Surrogate-model predictions

## R-3m Bi(01-15) on P63/mmc Zr2InN(0001)
ML-predicted r²SCAN+rVV10 results
work of separation: 2.4 J/m²

## F-43m LiAlGe(110) on I-42d CuAlS2(110)
ML-predicted r²SCAN+rVV10 results
work of separation: 0.7 J/m²